* monolayer Bi2Se3 on Cu3Au(111): ML-r²SCAN+rVV10 unrelaxed separation energy per unit area 0.93 J/m^2
* 1L MoTe2/VS2: ML-r²SCAN+rVV10 unrelaxed separation energy per unit area 0.35 J/m^2
* 1L PtTe2/Nb(100): ML-r²SCAN+rVV10 unrelaxed separation energy per unit area 3.28 J/m^2
* monolayer SnSe2 on Tl(0001): ML-r²SCAN+rVV10 unrelaxed separation energy per unit area 0.75 J/m^2
* monolayer MoSe2 on ZrTe2: ML-r²SCAN+rVV10 unrelaxed separation energy per unit area 0.27 J/m^2
* 1L SnSe2/Bi(0001): ML-r²SCAN+rVV10 unrelaxed separation energy per unit area 0.37 J/m^2
* 1L antimonene/W(111): ML-r²SCAN+rVV10 unrelaxed separation energy per unit area 4.39 J/m^2
* 1L SnSe2/Al(100): ML-r²SCAN+rVV10 unrelaxed separation energy per unit area 5.86 J/m^2